The following values are all machine-learning estimates of the named functional's results, rather than calculations or measurements. Some random noise has been added.

[estimated HSE06] The neutral complex binding energy for In0.5Ga0.5As, with In and Ga in alternate (001) planes (the real alloy is mostly random) with vanadium on the In sublattice sitting right next to one Zn atom in an interstitial position is 1.1 eV.
If estimated r2SCAN is used for the Pt (fcc)/Ge(111) interface with a substitutional In atom (remark: an idealized interface), the resulting minimum segregation energy (interface minus semiconductor interior, at the most favourable site) is -0.9 eV.
The estimated HSE06 prediction for the neutral complex binding energy of a complex of the Bi_O substitutional defect and the P_O substitutional defect at nearest-neighbour separation in Si2N2O is about 0.23 eV.
For the segregation energy of interstitial Cr at the interface of Ge(001) with an overlayer of Hf (remark: an idealized interface), estimated r2SCAN yields about -2.7 eV.
If estimated HSE06 is used for AlAs (F-43m) containing substitutional S on the As site and a single Li atom replacing Al as nearest neighbours, the resulting pair dissociation energy (energy needed to split the neutral pair into isolated neutral defects) is 2.5 eV.
We consider an extra Hf atom between lattice sites directly beside one W atom in place of a host Si atom in SiGe, ordered as zinc blende (the real alloy is random), for which the estimated HSE06 defect binding energy (pair and separate parts all uncharged, positive means bound) is about 2.2 eV.
In estimated HSE06, the interstitial binding energy (relative to the existing neutral cluster and a distant neutral interstitial, positive if bound) associated with the complex formed when an extra vanadium atom between lattice sites joins a vacancy whose nearest neighbours include two Ge in silicon is 2.9 eV.
Question: For Ag(111) on W-ended WC(0001) (tungsten carbide structure) with 1 ML of Cl where the two meet (remark: not checked against measurements), what is the work of adhesion (energy per area to part the interface into relaxed surfaces, leaving the impurity where the energy is lower) in estimated r2SCAN? Answer: 1.3 J/m2.
